Provenance: each value below was estimated by a machine-learned model emulating the named method, and none was calculated or measured. Some random noise has been added.

For the Mo3Ge/Ge(110) interface with S on the Ge sublattice (remark: an idealized interface), estimated r2SCAN gives the dopant segregation energy as -2.32 eV.
Estimated r2SCAN predicts the relaxed adhesion energy (work per area to split the interface, minimized over which surface keeps the impurity) for Bi(0001) on baddeleyite-type ZrO2(-111) with 5.3e14 Mg atoms per square centimetre trapped beneath the film (remark: not checked against measurements) to be about 0.37 J/m².
Entry for the Ni_Ge substitutional defect paired with the Bi-on-Ge substitution at nearest-neighbour distance in SiGe (F-43m): estimated HSE06 neutral-state binding energy = 1.8 eV.
Estimated r2SCAN+rVV10 predicts the relaxed film-substrate work of separation for a layer of Sb(0001) on a substrate of WO2(111) (tugarinovite structure) with 4.6 Cl atoms per square nanometre sandwiched between them (remark: this method has passed no lab check, and failed one on pairs that react) to be about 0.4 J/m2.
In estimated HSE06, the complex binding energy (sum of the two neutral formation energies minus that of the neutral pair) associated with a substitutional Se atom and the Te-on-Si substitution side by side in silicon is about 1.4 eV.
The pair dissociation energy (energy needed to split the neutral pair into isolated neutral defects) obtained with estimated HSE06 for the Au interstitial paired with one Au atom in an interstitial position at nearest-neighbour distance in TiO2 (I41/amd) is 0.3 eV.
The estimated HSE06 result for the pairwise binding energy of the 1NN complex of the Pd-on-W substitution with Cd at a site normally held by W in monolayer WS2 (remark: all defects neutral) is about 1.21 eV.
If estimated HSE06 is used for one Zr atom in an interstitial position trapped by a cluster of one In substituted next to a vacancy in Si, the resulting incremental binding energy (separate cluster and interstitial minus the combined complex, all neutral) is 2.5 eV.
Modelling a single Li interstitial at the interface of Nb3Pt (relaxed from COD 1538015) on Si(110) (remark: an idealized interface) with estimated r2SCAN, one finds that the interfacial segregation energy is -0.5 eV.
In the estimated HSE06 description of one H atom in an interstitial position next to a single S atom replacing N in Si3N4, the binding energy (cost of moving the two defects far apart, all species neutral) is about 0.6 eV.
Q: What is the estimated HSE06 neutral-pair binding energy for Co substituting for Si in the first coordination shell of Mg on the Ge sublattice in SiGe, ordered as zinc blende (the real alloy is random)? A: 1.2 eV.
Applied to the defect in germanium made by adding the Cr interstitial to a dopant-vacancy complex of composition CV (remark: all defects neutral), estimated HSE06 gives the interstitial-to-cluster binding energy as 4.03 eV.
The estimated r2SCAN result for the work of separation (relaxed, with the impurity staying on whichever surface gives the lower energy) of Cu(001) on CoSi(110) (FeSi structure) with a sheet density of 3.7e14 O atoms per cm² trapped beneath the film (remark: not checked against measurements) is 1.5 J/m2.
